Rough figures, taken from calculations and perturbed at random

We ran approximate r2SCAN meta-GGA on diffusion of the Ti$_\text{Hf}$-V$_\text{Hf}$ complex in polar orthorhombic hafnium dioxide [Pca2$_1$, no. 29] (4- charge state) and found that its migration barrier along [0 0 1] is 2.71 eV.